Task: estimate the ML-r²SCAN result for a-SiO<sub>2</sub>/(Mg,Sr)O<sub>x</sub>/a-HfO<sub>2</sub> (Mg:Sr = 50:50 in the interlayer) (remark: a learned potential made the glass; this method failed a lab check; the HfO2 is largely crystalline).
Answer: ΔV<sub>th</sub> -0.820 V

Q: What does an ML model of the study of a defect (r2SCAN+rVV10, against HSE06's band edges) give for interstitial H in calcium platinum fluoride (CaPtF<sub>6</sub>) (C2/c) (remark: further charges may be stable)?
A: The ΔE<sub>f</sub> of the defect at midgap under optimal growth conditions for its formation is 1.12 eV.

Q: What does ML-r²SCAN give for the (01-15) surface of MgB3 (R-3m)?
A: The γ<sub>surf</sub> is 1.93 J/m².

Q: What does ML-r²SCAN give for a (011) slab of radium copper oxide (Ra<sub>2</sub>CuO<sub>3</sub>) (Immm)?
A: The VBM depth below vacuum is 2.11 eV.